Rough figures, taken from calculations and perturbed at random.

Method: approximate DFT-r2SCAN; property: ΔE_seg (deepest site); structure: Co alloyed with Sn (T = 400 K); value: about -1.1 eV.
When WC deposited on InAlAs₂ (001) (remark: this method failed a lab check: a barrier's change between two contacts on one III–V crystal; this method failed a lab check: a barrier's change between two nitrides or other such compounds on Si or Ge) is treated with approximate r2SCAN with HSE06 band edges, the Schottky barrier to the conduction band is about 0.21 eV.
This section concerns V_O-mediated S_O diffusion in wurtzite zinc oxide (2+ charge state), whose ΔE_m for migration in the (0 0 1) plane in approximate DFT-HSE06 is about 1.7 eV.
For a vacancy of Zn next to interstitial H in wurtzite ZnO (P63mc), the (+/0) thermodynamic transition level above the valence band edge at the approximate DFT-HSE06 level of theory is about -0.03 eV.
When the PbI₂/WSi₂N₄ vdW heterojunction (remark: this method failed a lab check: barrier for holes) is treated with approximate r2SCAN+rVV10 with HSE06 band edges, the barrier height for holes going from WSi₂N₄ to PbI₂ is 0.87 eV.
